ML-r²SCAN+rVV10, averaged at 300 K gives monoclinic OsC3O3I2 [C2/m] a ⟨mh*⟩ of 4.0 m₀.